Estimated by a model fitted to DFT

A pair made of a chlorine dopant on a carbon site and a nitrogen dopant on a carbon site in 3C-CSi in No. 216 was studied in ML-HSE06, where its binding energy (positive if they attract) (Cl_C(+3) + N_C(+1) → Cl_C–N_C(+4)) equals -1.35 eV. Within ML-estimated HSE06, a pair made of a lanthanum dopant on a gallium site and a magnesium dopant on a gallium site in β-Ga2O3 in No. 12 is found to have a binding energy (positive if they attract) (La_Ga(0) + Mg_Ga(-1) → La_Ga–Mg_Ga(-1)) of 0.07 eV. Mo on Hf's site next to Y on Hf's site in monoclinic HfO2 in P21/c was studied in ML-predicted HSE06, where its binding energy (positive if they attract) (between neutral defects) equals 3.08 eV. A pair made of a potassium dopant on a gallium site and a hydrogen interstitial in GaN was studied in ML-predicted HSE06, where its binding energy (positive if they attract) (between neutral defects) equals 3.96 eV.